# Machine-learning estimates for possibly hypothetical materials (not calculations)

Calculations on the a-ZrO<sub>2</sub>–WIr interface, with 2 interfacial O atoms per nm² with ML-r2SCAN meta-GGA (remark: a learned potential made the glass) yield a work of separation with slabs frozen at the interface geometry of 3.24 J/m^2. Calculations on the a-HfO<sub>2</sub>–largely disordered Hf<sub>3</sub>Ni interface, with 7 interfacial O atoms per nm² with ML-r2SCAN meta-GGA (remark: a learned potential made the glass) yield a work of separation with slabs frozen at the interface geometry of 3.65 J/m^2.